Estimates for ideal, clean interfaces

Within surrogate r2SCAN+rVV10, I41/amd MoB(001) on Fm-3m Au(110) is found to have an ideal work of separation of 2.6 J/m^2.
Pm-3m YbHg(100) on P63mc MoN(10-10) was studied in surrogate r2SCAN+rVV10, where its ideal work of separation equals 2.9 J/m^2.